Learned estimates of DFT results for possibly hypothetical materials

Calculations on C24H18AuN2O8 [No. 2] with ML-r2SCAN+rVV10 yield an effective mass of a hole (m*h) of 11.2 m0.

Calculations on SrAcMgCuP10 [No. 156] with ML-r²SCAN yield an effective mass of a hole (m*h) of 0.91 m0.

With ML-r2SCAN+U, we obtain for Ac4Y3O10 [P-1] an effective mass of a hole (m*h) of 2.41 m0.

With ML-r2SCAN+U, we obtain for K2Rb3LiPu3F18 [P-31c] an effective mass of a hole (m*h) of 48 m0.

Calculations on WP3O9 [No. 9] with ML-r2SCAN+U yield an effective mass of a hole (m*h) of 15.8 m0.

With ML-r2SCAN+U, we obtain for CaCuCo2F8 [No. 65] an effective mass of a hole (m*h) of 11.0 m0.

With ML-r2SCAN+rVV10, we obtain for C3H6N10O2 [No. 7] an effective mass of a hole (m*h) of 9.4 m0.

Calculations on Mg2TiH20C25N8 [No. 4] with ML-r²SCAN yield an effective mass of a hole (m*h) of 9.7 m0.